# Neural-network predictions for known or invented materials (not simulated directly)

Calculations on amorphous Al$_{0.37}$Hf$_{0.26}$Nb$_{0.25}$Ti$_{0.12}$O$_{1.94}$ with ML-r²SCAN with HSE06's shift (remark: a learned potential made the glass; this method failed a lab check) yield an estimated Tauc gap energy E$_T$ of 4.3 eV.
Calculations on InSePS (P-1) with ML-HSE06 with spin-orbit coupling where it matters, over all directions yield an electron effective mass of 0.4 mₑ.
Calculations on LuN$_2$ (lutetium nitride) (I4/mmm) with ML-DFT-r2SCAN yield a resistivity ρ at 300 K of 26 μΩ cm.
With ML-r²SCAN with HSE06 band edges, we obtain for the Er$_5$Si$_3$/H-terminated diamond(110) interface (remark: this method failed a lab check; 4f levels left out) an n-type Schottky barrier height of 4.3 eV.
With ML-DFT-r2SCAN, we obtain for Mg$_2$CuGa$_3$ intermetallic (Cmcm) a plasma energy of 5.8 eV.
Calculations on the Fe$_3$Si/O-terminated diamond(111) interface with ML-r²SCAN with HSE06 band edges (remark: this method failed a lab check) yield an n-type Schottky barrier height of 3.4 eV.
With ML-r²SCAN+U, we obtain for Bi$_2$Sb$_6$SeO$_3$F$_{16}$ (Pc) a shear elastic modulus of 13 GPa.
With ML-r²SCAN+rVV10, we obtain for I4/mcm W5Si3(110) on Fm-3m Fe3Al(100) (remark: this method failed a lab check) an ideal work of separation (W$_{sep}$) of 4.9 J/m².
Calculations on AgCoIn₂S₄ (I4̄2m) with ML-DFT-r2SCAN yield an electron effective mass of 0.5 mₑ.
Calculations on Ir$_3$InSi$_4$ (iridium indium silicide) (P2$_1$/m) with ML-DFT-r2SCAN yield an average linear thermal expansivity at T = 300 K of 8 ppm/°C.
Calculations on diffusion of interstitial Sb in AlSb$_7$P$_8$O$_{32}$ (Cm) (ion charge: 2, path: the easiest) with ML-HSE06 on a learned potential's paths yield a barrier height for migration of 0.8 eV.
With ML-PBEsol + SOC, we obtain for AuGaTe$_3$ (gold gallium telluride) (P$\bar{1}$) a resistivity ρ at 300 K of 91 μΩ cm.